Estimates, from a fitted model

ML-estimated heat conductivity [W/(cm K)]
CuRh2Se0.94Te3.06: 0.036
SiH18P2C6Br4O2: 0.015
SiNi10As3: 0.079
Al2Sr3P4: 0.024
TiSiCo3 [No. 148]: 0.060
Bi3S2.4Mo0.6O2: 0.010
ScAsPd: 0.042
NiLuAs2: 0.10
In11Tb2NaS20: 0.013
EuSi3Fe2: 0.037
Nb2NiS6: 0.072
PCu5: 0.31
RbPPbSe4: 0.0055
K4CoCl6: 0.011
Ga2Fe [Fddd]: 0.035
Gd2.97Pb0.03Fe5O12: 0.044